Machine-learned estimates follow: all values approximate what the named method would give, and none is a calculation or measurement. Some random noise has been added.

Q: What is the ML-HSE06 neutral binding energy (referenced to the two isolated neutral defects, positive if pairing is favoured) for SiGe, ordered as zinc blende (the real alloy is random) containing As at a site normally held by Si and substitutional Br on the Ge site as nearest neighbours? A: 1.4 eV.
Using ML-HSE06, we find that the pair binding energy (energy of the isolated neutral defects minus that of the neutral pair) for B occupying one Ge site and one vanadium atom in place of a host Ge atom on neighbouring sites in SiGe, ordered as zinc blende (the real alloy is random) is 1.0 eV.
For the interstitial trapping energy for Ru at an interstitial site bound to the vacancy-centred CV cluster in Si (remark: all defects neutral), the ML-HSE06 value is 4.5 eV.
For the binding energy (separated minus paired, all defects neutral) for one vanadium atom in an interstitial position and one Cl atom in place of a host Si atom on neighbouring sites in Si (Fd-3m), the ML-HSE06 value is 2.1 eV.
In this work, the neutral binding energy (referenced to the two isolated neutral defects, positive if pairing is favoured) for S substituting for Si with Li at a site normally held by Si as its nearest neighbour in silicon at the ML-HSE06 level is 3.1 eV.
Checked the ML-HSE06 neutral binding energy (referenced to the two isolated neutral defects, positive if pairing is favoured) for Cd substituting for Si immediately neighbouring the W_i defect in silicon and got 2.1 eV.
